Estimates, from a fitted model

For each compound: ML-estimated bulk modulus [GPa]; ML-estimated melting point [K]
P-3m1 IrCd2Bi2: 64, 830
Fe4Er2Si2O13: 163, 1700
SiSn2Ge3: 68, 780
Ba0.08Eu0.92Te: 38.8, 1900
manganese hafnium magnesium carbide MnHfMgC: 125, 1800
Pd0.4Eu0.6S: 63, 1500
manganese carbide Mn4C7: 138, 1600
intermetallic LaAl5: 74, 1400
Sr2YCu4O8: 117, 1600
Fm-3m SbS: 37.3, 860
lanthanum magnesium iron oxide La2MgFeO6: 145, 2000
lithium silver sulfide Li1.2Ag0.8S: 47.4, 1100
PtSb2S4: 31.4, 940
Li2C3: 53, 1200
ZnIF: 22.6, 800
tin iridium oxide Sn4Ir2O: 138, 1400
RuTeO4: 77, 1100
ZrAs2O7: 74, 1600
RbIr: 28.1, 980
potassium iron antimonide KFeSb: 30.3, 1100
iron sulfide Fe2S3 (Im-3m): 70, 1300
scandium zirconium fluoride Sc1.85Zr0.3F2.15 (Pm-3m): 91, 1600
I4/mmm Sr2CaTl2Cu2O8: 118, 1500
Mn2Ba3SiO7: 87, 1700
Pa-3 Sb2O: 57, 860
calcium iron oxide Ca0.52Fe0.48O: 98, 1800
strontium iridium selenide Sr3Ir2Se7: 56, 1400
GeSiZr: 126, 1800
samarium neodymium oxide SmNdO3: 143, 2500
CrIO: 30.2, 1400
HfNbZrTa: 124, 2000
BaTi4Cu3O12: 177, 1800